Compound	Symmetry	Case	Method	Remark	Result
Os(0001) on Pd<sub>2</sub>Si(11−21)	-	-	ML-r2SCAN+rVV10	this method failed a lab check	work of separation W<sub>sep</sub> 4.04 J/m^2
GaB26As27	I-4m2	at 300 K	ML-r²SCAN	-	monoisotopic lattice thermal conductivity 173 W/(m·K)
Pd<sub>3</sub>CuZn<sub>2</sub>(110) surface	P4/mmm	-	ML-r²SCAN	-	work function 4.73 eV
Bi<sub>4</sub>Te<sub>5</sub>S<sub>4</sub>	P2<sub>1</sub>2<sub>1</sub>2<sub>1</sub>	-	ML-HSE06	-	predicted electronic band gap 0.94 eV
zircon-type YCrO<sub>4</sub>	-	-	ML-HSE06, on the structure from r2SCAN+U	-	high-frequency dielectric constant 4.00
P6<sub>3</sub>/mmc Ru(10-10) deposited on Fm-3m SrTe(100)	-	-	ML-r2SCAN+rVV10 with HSE06 band edges	this method failed a lab check	Schottky barrier to the conduction band 0.54 eV
non-crystalline 34B<sub>2</sub>O<sub>3</sub>–61.1MgO–4.9Lu<sub>2</sub>O<sub>3</sub> (mol%)	-	-	ML-r2SCAN+rVV10	a learned potential made the glass	modulus of elasticity 89 GPa
Pm-3m NdHg(100) on Pnma SrH2(001)	-	-	ML-r2SCAN+rVV10 with HSE06 band edges	this method failed a lab check; 4f levels left out	Schottky barrier to the conduction band 0.80 eV
crystalline HfN/a-ZrO<sub>2</sub>, interfacial oxygen 4.5 nm⁻²	-	-	ML-r²SCAN	a learned potential made the glass; this method failed a lab check	effective work function of the metal on the dielectric 3.67 eV
Ti2(CN2)N2	P-3m1	-	ML-r²SCAN	without LO-TO splitting	highest optical phonon frequency at Γ 2152 cm⁻¹
Tb<sub>6</sub>Dy<sub>4</sub>Mg<sub>3</sub>Zn<sub>2</sub>S<sub>20</sub>	P4<sub>1</sub>	-	ML-r²SCAN	-	heat of formation -2.11 eV atom⁻¹
HfGeO4	Cmmm	N on O's site	ML-r2SCAN with HSE06 band edges	further charges may be stable	(+/0) CTL above the VBM 0.59 eV
non-crystalline Si<sub>0.95</sub>Al<sub>0.05</sub>O<sub>1.587</sub>N<sub>0.258</sub>	-	-	an ML model of a learned potential	-	density ρ 2.36 g/cm³
Sr<sub>4</sub>Cd<sub>2</sub>Sb<sub>2</sub>S<sub>3</sub>	P-3m1	Vac<sub>S</sub><sup>0</sup>, S-rich	ML-r2SCAN+rVV10	-	energy of formation 5.25 eV
ScAg/4H-SiC(000-1)	-	-	ML-r²SCAN	-	interfacial energy γ 1.16 J/m^2
HgMg<sub>24</sub>Ni<sub>7</sub>O<sub>32</sub>	P4/mmm	-	ML-r2SCAN+U	-	heat of formation -2.54 eV atom⁻¹
P4<sub>2</sub>/nmc HfO<sub>2</sub>(001)/P2<sub>1</sub>/c Sr<sub>2</sub>B<sub>2</sub>O<sub>5</sub>(001) interface	-	-	ML-r2SCAN+rVV10 with HSE06 band edges	-	band offset VBM(film) − VBM(substrate) -0.31 eV
Hf	P6<sub>3</sub>/mmc	dilute P impurity	ML-r²SCAN	-	heat of solution ΔH<sub>sol</sub> from the pure element -0.81 eV
Hg<sub>3</sub>MoWO<sub>8</sub>	P-1	-	ML-r2SCAN+U	-	predicted electronic band gap 2.06 eV
Ca2MgO3	P-3m1	Fe on Ca's site	ML-r2SCAN with HSE06 band edges	further charges may be stable	(+/0) CTL above the VBM 2.81 eV
Fm-3m Na<sub>2</sub>O(111)/Pcca BiGaO<sub>3</sub>(001) interface	-	-	ML-r2SCAN+rVV10 with HSE06 band edges	-	band offset VBM(film) − VBM(substrate) 1.22 eV
amorphous Si62B25P13 oxide	-	-	ML-r²SCAN	a learned potential made the glass	static relative permittivity 3.81
Ga<sub>2</sub>RhSe<sub>4</sub>	Cm	at a temperature of 300 K	ML-r²SCAN	-	monoisotopic lattice thermal conductivity 7.0 W/(m·K)
Ga<sub>2</sub>AsP–a-SiO<sub>1.45</sub>N<sub>0.36</sub> interface	-	-	ML-r2SCAN with hybrid band edges	a learned potential made the glass; this method failed a lab check	conduction-edge offset (insulator relative to the semiconductor) 3.20 eV